crystal	theory	remark	energy of formation [eV atom⁻¹]
non-crystalline Ga24Si11Sb59As6	ML-r²SCAN+D3	a learned potential made the glass	-0.13
non-crystalline Si0.43La0.35Ta0.22O1.313N0.415	ML-r2SCAN	a learned potential made the glass	-2.74
non-crystalline 42.9Ta2O5-57.1SiO2 (mol%)	ML-r2SCAN	a learned potential made the glass	-2.92
amorphous Si18Se46Te36	ML-r²SCAN+D3	a learned potential made the glass	-0.14
non-crystalline Ge17Te69S14	ML-r²SCAN+D3	a learned potential made the glass	0.02
non-crystalline As37Te47S16	ML-r²SCAN+D3	a learned potential made the glass	0.07
amorphous Si88Mg12 oxide	ML-r2SCAN	a learned potential made the glass	-2.91
non-crystalline Ge28As45Te21Se6	ML-r²SCAN+D3	a learned potential made the glass	0.07